Machine-learning estimates, not calculations

## GaN (P63mc), tungsten migration by the interstitial mechanism, wurtzite, charge +1
surrogate HSE06 results
long-range migration barrier: 1.33 eV

## beta-Si3N4, Zn atom occupying a Si site beside substitutional C on the N sublattice
ML-estimated HSE06 results
neutral-state association energy: 2.07 eV

## wurtzite AlN (P63mc), Mn at a site normally held by Al and substitutional In on the Al site side by side
surrogate HSE06 results
remark: shallow levels aren't counted
+2/+1 ionization level above the VBM: 0.66 eV

## InGaZnO4 (P2/m), extra O atom between lattice sites immediately neighbouring a single Re atom replacing In, an ordered alloy
surrogate HSE06 results
remark: shallow levels aren't counted
energy of the +3/+2 transition below the conduction band bottom: 1.72 eV

## zinc-blende GaP (F-43m), K at a site normally held by Ga and the P monovacancy on neighbouring sites
ML-HSE06 results
binding energy (attraction positive) for K_Ga(-2) + v_P(+1) → K_Ga–v_P(-1): 2.49 eV

## Hf0.5Zr0.5O2 in hafnia's polar orthorhombic form, with Hf and Zr in alternate (001) planes, Al_Zr-V_O pair
ML-HSE06 results
binding energy of the pair in charge state -1: 0.18 eV

## θ-Al2O3, Ba on Al's site next to Cd on Al's site
surrogate HSE06 results
binding energy for E_F pinned at mid-gap: -0.39 eV

## ZnSe, I_Se–V_Se pair with charge +1, zinc-blende
ML-HSE06 results
diffusion barrier: 2.41 eV